Mg$_2$Cu$_3$CoSn$_4$ (#115) | ML-r2SCAN | reflectance (λ = 550 nm) 57 %
Re$_2$GeSi (#187) | ML-r2SCAN | electronic density of states at the Fermi level N(E$_F$) 0.46 per eV per atom
ScAlTe$_3$ (#14) | ML-HSE06 | predicted band gap including spin-orbit coupling 1.3 eV
Ca$_5$Te$_4$Se (#71) | ML-r2SCAN+rVV10 | hole effective mass along [001] 0.8 m₀
Sr3NbAlO10 (P63mc) | ML-r2SCAN, of the electrons alone, at long wavelengths | refractive index 1.8
ZrSb$_5$ (#11) | ML-r2SCAN (remark: probably metallic, and in good metals electrons carry most of the heat) | minimum phonon thermal conductivity 0.44 W m-1 K-1
Ir3Sn4 (R-3m) | ML-r2SCAN | product of resistivity and electron mean free path along the most favourable axis 11 ×10⁻¹⁶ Ω m²
Th$_3$Si$_5$Ir (#155) | ML-r2SCAN | L* value 78
Li4Y3InPdS10 (P21/c) | ML-r2SCAN with spin–orbit coupling | k-linear spin-splitting coefficient of the valence band 0.000 eV Å
VGaAg$_2$O$_3$F$_4$ (#143) | ML-r2SCAN | F$_{vib}$ including zero-point energy at 600 K -100 meV atom⁻¹
ScAl$_7$As (#129) | ML-r2SCAN+rVV10 | imaginary part of the dielectric function at 633 nm 37
BGaAs2 (I-42d), neutral Ga vacancy, Ga-rich | ML-r2SCAN+rVV10 | formation energy before relaxation 4.0 eV
HgCdS$_2$ (#31) | ML-r2SCAN+rVV10 | predicted lowest direct bandgap including spin-orbit interaction 0.6 eV
GdSrLuTaO$_6$ (#2) | ML-r2SCAN+U | longitudinal sound velocity 5.6 km s⁻¹
Fr$_2$NaScF$_6$ (#87) | ML-r2SCAN | refractive index 1.54
Li$_2$CoZr$_4$O$_4$(AsO$_4$)$_4$ (#1) | ML-r2SCAN+U | ρ 4.3 g/cm3
Ni2BeSe6 (C2/m) | ML-r2SCAN+rVV10 | interband part of Im ε(ω) at a photon energy of 1 eV 25
Rb$_3$InBr$_{12}$F$_4$ (#82) | ML-r2SCAN+rVV10 and r2SCAN | polaron binding energy for electrons 86 meV
layered perovskite K$_2$La$_2$Ti$_3$O$_{10}$ | ML-r2SCAN+U | bulk modulus under hydrostatic loading 105 GPa
EuCo$_8$P$_5$ (#59) | ML-r2SCAN | imaginary part of the dielectric function at 633 nm 22
Rb2Ag2HgCdS4 (P-4m2) | ML-r2SCAN+rVV10 | ρ 5.5 g/cm3
C$_{12}$H$_{13}$P$_3$O$_6$ (#160) | ML-r2SCAN with spin–orbit coupling | spin-orbit-induced spin splitting in the valence band 0.0 meV
Li$_3$Hf$_2$Ti$_4$N$_9$ (#71) | ML-r2SCAN | net spin moment 0.00 μB per atom
La$_4$HfTiNb$_2$O$_6$N$_6$ (#1) | ML-HSE06 | ρ 7.2 g/cm3
NbRuB (#189) | ML-r2SCAN | N(E$_F$) 0.54 per eV per atom
lanthanum copper oxysulfide (#59) | ML-r2SCAN with spin–orbit coupling | k-linear spin-splitting coefficient of the valence band 0.000 eV Å
TiTa$_2$Al (#71) | ML-r2SCAN | unscreened free-carrier plasma energy ħω_p 4.3 eV
TlTbTe$_2$ (#166) | ML-r2SCAN+rVV10 and r2SCAN | E$_b$ (hole polaron) 13 meV
SrGaH5 (Pnma) | ML-r2SCAN | wavenumber ν̃ of the most intense IR line 994 cm^-1
ScCoRhGa (#216) | ML-r2SCAN | second-order elastic constant C$_{12}$ 107 GPa
Ba$_3$S$_7$C$_5$O$_3$N$_2$ (#123) | ML-r2SCAN | atomisation energy per atom 5.1 eV/atom
La$_2$CuGa$_4$Au$_3$ (#115) | ML-r2SCAN | second-order elastic constant C$_{11}$ 151 GPa